Surrogate-model predictions

crystal; theory; remark; work of separation per unit area [J/m^2]
orthorhombic SrZrO3(001)/SrF2(110) stack; surrogate r²SCAN+rVV10; -; 0.93
Pt6Si5(001)/NdPO4(001) stack; surrogate r²SCAN+rVV10; this method failed a lab check: work of separation; 1.09
KPrO2(10-14)/LaTaO4(001) stack; surrogate r²SCAN+rVV10; -; 0.99
WSi2(110)/Na2O(111) stack; surrogate r²SCAN+rVV10; this method failed a lab check: work of separation; 0.58